# Surrogate-model predictions for possibly hypothetical materials (not first-principles results)

## BaAu₂SiSe₄ (C222₁)
ML-r²SCAN+rVV10 results
estimated smallest direct band-gap energy Eg,dir: 1.21 eV

## BaGeB2Se6 (P1), neutral Ba vacancy, Ba-rich
ML-r2SCAN results
ΔM_net: -0.01 Bohr magnetons